## BaLi₄Mg₅TlNiO₁₂ [C2]
ML-DFT-r2SCAN results
modulus of elasticity: 171 GPa

## YbZr₆NbGa₂Pd₆ [Cmmm]
ML-DFT-r2SCAN results
total solar absorptance of an opaque surface: 40.3 %